NdRu₄As₁₂ exhibits an ML-estimated Debye temperature of 353 kelvin.

SrGa9Co2 exhibits an ML-estimated Debye temperature of 317 kelvin.